Calculated results with some random noise added

formula, space group, case, method, remark, result
alpha-quartz SiO2, P3221, one Na atom in an interstitial position with C at a site normally held by O as its nearest neighbour, approximate HSE06, -, fixed-charge binding energy for C_O(-1) + Na_i(+1) → C_O–Na_i(0) 1.43 eV
InGaZnO4, P2/m, "In vacancy beside N replacing an O atom, an ordered alloy", approximate HSE06, the host may rearrange around v_In(0), binding energy (positive if they attract) (between neutral defects) 3.35 eV